Formula, Space group, Functional, Elastic stiffness constant C11 [GPa]
SrSeGa₂, "Cmcm, No. 63", ML-r²SCAN, 88